Machine-learning estimates, not calculations

Formula & Theory & Remark & Work of separation W$_{sep}$ [J/m^2] \\
\hline
tetragonal Hf$_3$Te$_2$(001)/hexagonal CdSe(11-20) & estimated r²SCAN+rVV10 & this method failed a lab check: work of separation & 0.29 \\
hexagonal AlB$_2$(10-11)/tetragonal AgLaOS(102) & estimated r²SCAN+rVV10 & this method failed a lab check: work of separation & 1.31 \\
hexagonal V$_2$AlC(0001)/bcc Li(100) & estimated r²SCAN+rVV10 & - & 2.13 \\
Fd-3m PrPt2(110) on P2/c GdTaO4(001) & estimated r²SCAN+rVV10 & this method failed a lab check: work of separation & 1.5 \\
Ag(001) bonded to ReB$_2$(10−10) & estimated r²SCAN+rVV10 & this method has passed no lab check, and failed one on pairs that react & 2.98 \\
B2 ErMg(100)/orthorhombic SrRuO$_3$(010) & estimated r²SCAN+rVV10 & - & 5.31 \\
tetragonal Sn(110)/orthorhombic TaVO$_5$(100) & estimated r²SCAN+rVV10 & this method failed a lab check: work of separation & 0.42 \\
Im-3m K(100) on Fm-3m KF(100) & estimated r²SCAN+rVV10 & this method failed a lab check: work of separation & 0.16 \\
hexagonal TaSi$_2$(0001)/tetragonal MgF$_2$(101) & estimated r²SCAN+rVV10 & this method failed a lab check: work of separation & 0.75 \\
trigonal MgAl$_2$C$_2$(10-11)/rhombohedral MgCN$_2$(01-12) & estimated r²SCAN+rVV10 & - & 0.98 \\
Fm-3m Ag(111) on C2/c YNbO4(22-1) & estimated r²SCAN+rVV10 & this method failed a lab check: work of separation & 0.7 \\
bcc Ta(111)/CsCl-type PrCd(111) & estimated r²SCAN+rVV10 & - & 2.84 \\